A fitted model's guesses

ML-r2SCAN meta-GGA gives the Ta3Tl–amorphous HfO2 interface (remark: a learned potential made the glass; this method failed a lab check) an effective work function of 3.86 eV. ML-r2SCAN meta-GGA predicts that the TaNi–amorphous HfO2 interface (remark: a learned potential made the glass; this method failed a lab check) has an effective work function of 3.88 eV.